Estimated by a model fitted to DFT

estimated r²SCAN predicts that interstitial vanadium diffusion in α-quartz silicon(IV) oxide (q=+3) has a migration barrier of 0.59 eV.
estimated r2SCAN gives C interstitial carrying total charge +2 in HfO2 in P21/c (monoclinic) a migration barrier of 1.31 eV.
ML-estimated DFT-HSE06 gives a substitutional Cr impurity at the C site adjacent to a substitutional vanadium impurity at the Si site in 4H-SiC (remark: shallow levels aren't counted) a trap level E$_{t}$ − E$_{v}$ (1+/0) of 1.81 eV.
estimated HSE06 gives the interstitial S atom [+2] in diamond a rate-limiting migration barrier of 2.67 eV.